Machine-learning estimates, not calculations

We ran ML-estimated r2SCAN on diffusion of interstitial Si in zinc-blende ZnS (2- charge state) and found that its migration barrier is 0.98 eV.
We ran ML-HSE06 on Pd on Si's site next to interstitial Cl in diamond cubic Si [Fd-3m] and found that its binding energy of the complex (> 0 is attractive) for Pd_Si⁻¹ + Clᵢ⁺¹ → (Pd_Si-Clᵢ)⁰ is 1.25 eV.
When the Cᵢ–Y_Sn complex in tetragonal SnO is calculated with surrogate HSE06, the binding energy of the complex (> 0 is attractive) for Y_Sn⁺¹ + Cᵢ⁰ → (Y_Sn-Cᵢ)⁺¹ is 0.43 eV.
We ran estimated HSE06 on Sc on Zr's site next to Zr on O's site in HfZrO4 [Pc] (an ordered alloy) and found that its binding energy of the complex (> 0 is attractive) for Sc_Zr⁻¹ + Zr_O⁻¹ → (Sc_Zr-Zr_O)⁻² is 0.19 eV.
We ran ML-estimated HSE06 on diffusion of interstitial Mn in wurtzite AlN (3+ charge state) and found that its migration barrier is 2.22 eV.
We ran estimated HSE06 on N migration by the interstitial mechanism in LaAlO3 [R-3c] (rhombohedral, charge -1) and found that its migration barrier is 1.4 eV.
When the O_N–Al_Si complex in β-Si₃N₄ is calculated with ML-HSE06, the binding energy of the complex (> 0 is attractive) for p-type limit, EF = Ev is 0.7 eV.
When Ta migration by the interstitial mechanism in SnO2 [P42/mnm] (rutile, charge +4) is calculated with estimated r2SCAN, the migration barrier is 1.26 eV.
We ran estimated HSE06 on the Nᵢ–Lu_Ga complex in wurtzite GaN (remark: shallow levels aren't counted) and found that its double donor level (+1/+2) above Ev is 0.45 eV.
When the Liᵢ–Liᵢ complex in diamond (C) is calculated with ML-predicted HSE06, the binding energy of the complex (> 0 is attractive) for Liᵢ⁺¹ + Liᵢ⁺¹ → (Liᵢ-Liᵢ)⁺² is -0.52 eV.
We ran estimated HSE06 on Na on Y's site next to a vacancy of Y in cubic Y2O3 [Ia-3] and found that its binding energy of the complex (> 0 is attractive) for n-type limit, EF = Ec is -1.52 eV.
We ran surrogate r2SCAN on vacancy-assisted diffusion of substitutional Fe on Ti sites in hcp Ti and found that its migration barrier is 0.77 eV.
When Zn on Ti's site next to interstitial Cr in rutile TiO2 [P42/mnm] is calculated with ML-estimated HSE06, the binding energy of the complex (> 0 is attractive) for Zn_Ti⁻² + Crᵢ⁰ → (Zn_Ti-Crᵢ)⁻² is 0.33 eV.
We ran ML-predicted HSE06 on the Na_Al–Fe_Al complex in α-Al₂O₃ (remark: shallow levels aren't counted) and found that its acceptor level (-1/0) above Ev is 1.5 eV.
We ran estimated HSE06 on the Sb_C–Be_Si complex in 3C-SiC and found that its binding energy of the complex (> 0 is attractive) for p-type limit, EF = Ev is 2.07 eV.
When the Zr_Hf–Cu_Hf complex in monoclinic HfO₂ is calculated with surrogate HSE06 (remark: shallow levels aren't counted), the acceptor level (-1/0) above Ev is 0.94 eV.